These calculated values have been blurred a little, so none is exact.

Going by approximate HSE06, the binding energy (positive if they attract) (La_Hf(0) + Y_Hf(0) → La_Hf–Y_Hf(0)) for the Y–La complex (Y_Hf–La_Hf) in ferroelectric orthorhombic HfO2 should be about 1.00 eV.
The approximate r2SCAN+rVV10 with HSE06 band edges value of the conduction offset (film less substrate) for I4/mmm Ba4Sb2O(001) on Pnma LaBO3(101) is -1.46 eV.
The approximate r²SCAN functional places the migration barrier (along [0 0 1]) for Sb_i diffusion in β-Si3N4 (P6_3/m, 1+ charge state) at about 0.04 eV.
This section concerns Ru_i diffusion in tetragonal SrTiO3 (I4/mcm, 1+ charge state, unpaired electrons: 1) (remark: The search reached its limit of time before it had tried every likely hop, so a lower path is likelier than usual; The lowest form's or the saddle's largest moves, in the smaller cell and then in HSE06, add up to over 0.8 Å, so HSE06's value is less sure), whose migration barrier (in all three dimensions) in approximate r²SCAN is about 1.25 eV.
Within the approximate r2SCAN with HSE06 band edges approximation, the electron barrier for a Ni3Si/Si (001) Schottky junction, with Ga segregated at the interface (remark: this method failed its lab check) takes the value 0.78 eV.
The binding energy (positive if they attract) (between neutral defects) for the N–N complex (N_S–N_S) in tungstenite (WS2) (P6_3/mmc), according to approximate HSE06, is about -0.13 eV.
The activation energy of diffusion that approximate r²SCAN assigns to diffusion of Ir-site Mn via Ir vacancies in Ir is about 4.2 eV.
Here the segregation energy per defect for a Σ = 9 (114) CSL boundary in tungsten whose interstitial voids 1 and 3 are occupied by P and C respectively is given by approximate r2SCAN (VASP, on a learned potential's structure, cutoff ev: 450, mesh ang: 32, semicore: True) as about -2.09 eV.
The approximate r²SCAN prediction for the migration barrier (in all three dimensions) of Sn_i diffusion in corundum Al2O3 (R-3c, neutral charge state) (remark: In r2SCAN a form with the displaced host atom further from the guest, or the host further rearranged, lies up to 0.4 eV below the lowest compact form) is about 1.9 eV.
Modelling diffusion of Co-site Ga via Co vacancies in hcp Co (P6_3/mmc) with approximate r²SCAN, one finds that the top of the highest hop in which the guest moves is about 0.93 eV.
This section concerns a substitutional In impurity (Ge or Si site) at the Ge-on-Si(110) interface (1.59×10¹⁴ cm⁻²), whose energy relative to the main interface site (in place of Si, in the interior of Si) in approximate HSE06 is 0.4 eV.
The predicted migration barrier (along [0 1 0]) for Mg migration by the vacancy mechanism in Al2O3 (C2/m, θ-phase, on Al's site, paired with a vacancy of Al, charge -4), using approximate r²SCAN, is about 2.08 eV.
Going by approximate r2SCAN with HSE06 band edges, the electron barrier for a PtGe2/GaSb (001) Schottky junction (remark: this method failed a lab check: a barrier's change between two contacts on one III–V crystal; this method failed a lab check: a barrier's change between two nitrides or other such compounds on Si or Ge) should be about 0.67 eV.
At the approximate r²SCAN level, the solute-vacancy binding energy (positive if they attract) for diffusion of Ta-site Au via Ta vacancies in bcc Ta (Im-3m) is about 0.35 eV.
